Properties predicted by machine learning for possibly hypothetical materials (not simulated directly):

We ran ML-r²SCAN on PtCuSb (space group Imm2) and found that its lowest plasma frequency is 5.13 eV.
We ran ML-r²SCAN, of the electrons alone, at long wavelengths on K₂Ni₂Si₂O₇ (space group P3̄1m) and found that its refractive index is 1.78.